Machine-learning estimates for real and hypothetical materials.

ML-r2SCAN+rVV10 with HSE06 band edges run on Fd3̄m Mg₂GeO₄(110)/P3̄m1 La₂O₂S(0001) stack finished: valence-band edge of Mg₂GeO₄ above that of La₂O₂S = -1.8 eV